ML-r2SCAN+rVV10 with HSE06 band edges gives Pd(111) on MgF2(100) (rutile structure) an electron barrier height of 3.25 eV. ML-hybrid DFT (HSE06) gives PbS<sub>2</sub>Mo<sub>2</sub>O<sub>8</sub> (I4<sub>1</sub>cd, no. 110) a predicted E<sub>g</sub> of 2.70 eV. ML-r2SCAN+rVV10 gives glassy (ZnO)<sub>0.39</sub>(SiO<sub>2</sub>)<sub>0.25</sub>(WO<sub>3</sub>)<sub>0.19</sub>(SnO<sub>2</sub>)<sub>0.17</sub> (remark: a learned potential made the glass) an energy of formation from the elements of -2.15 eV/atom. ML-r2SCAN+rVV10 gives glassy (Al<sub>2</sub>O<sub>3</sub>)<sub>0.7</sub>(P<sub>2</sub>O<sub>5</sub>)<sub>0.3</sub> (remark: a learned potential made the glass) a Young's modulus (Y) of 104 GPa. ML-r2SCAN+U predicts that Ag<sub>2</sub>Mn<sub>3</sub>Cl<sub>8</sub> (R-3m, no. 166) (remark: without LO-TO splitting) has a top zone-centre optical mode of 263 1/cm. an ML model of a dielectric-dependent hybrid with spin–orbit coupling gives β-AlGaO3/β-Al0.5Lu0.25Sc1.25O3 on β-Al1.25In0.25Ga0.5O3(010) (remark: this method failed a lab check) a conduction band step from β-AlGaO<sub>3</sub> to β-Al<sub>0.5</sub>Lu<sub>0.25</sub>Sc<sub>1.25</sub>O<sub>3</sub> of 0.47 eV. ML-hybrid DFT (HSE06) predicts that ZrW<sub>4</sub>O<sub>12</sub> (P2<sub>1</sub>/c, no. 14) has a predicted E<sub>g</sub> of 0.44 eV. ML-DFT (r2SCAN) predicts that the interface between crystalline In<sub>3</sub>Ir and amorphous HfSiO<sub>4</sub> (remark: a learned potential made the glass) has an unrelaxed work of adhesion of 0.41 J/m². ML-DFT (r2SCAN) gives Li2ZrCl6 (P-31m) a low-frequency dielectric constant of 8.1. ML-DFT (r2SCAN) gives Rh and Si on each other's sites in Ni<sub>3</sub>Rh<sub>3</sub>SbSi<sub>2</sub>O<sub>14</sub> (P321, no. 150) (charge: 0) an energy cost of swapping two nearby atoms of 2.63 eV. ML-r2SCAN+rVV10 predicts that Pr<sub>2</sub>AgBi<sub>4</sub> (P-4m2, no. 115) (remark: 4f levels left out) has a predicted E<sub>g</sub> of 0.00 eV. ML-r2SCAN+rVV10 gives glassy Ga<sub>0.52</sub>K<sub>0.27</sub>Zr<sub>0.21</sub>O<sub>0.26</sub>N<sub>0.71</sub> (remark: a learned potential made the glass) an energy of formation from the elements of -1.23 eV/atom. an ML model of an optimally tuned hybrid with spin-orbit coupling predicts that Mn2CdZn2S5 (Imm2) has a predicted E<sub>g</sub> of 3.37 eV. ML-hybrid DFT (HSE06) gives LiPa3O8 (P63/mmc) a predicted E<sub>g</sub> of 4.26 eV. ML-r2SCAN with hybrid band edges gives the amorphous Zr<sub>0.7</sub>Al<sub>0.3</sub>O<sub>1.59</sub>N<sub>0.18</sub>/Si interface (remark: a learned potential made the glass; this method failed a lab check) an electron tunneling barrier of 1.05 eV. ML-hybrid DFT (HSE06) predicts that CaBiO<sub>2</sub>Cl (100) (P2<sub>1</sub>/c, no. 14) (from the bulk band edges) has an ionization energy of 7.22 eV.